| crystal | symmetry | functional | predicted band gap [eV] |
|---|---|---|---|
| K2CdFeO4 | I-4 | ML-hybrid DFT (HSE06) | 2.40 |
| Li5TcN4 | Pmmn | ML-G0W0 with spin-orbit coupling | 3.84 |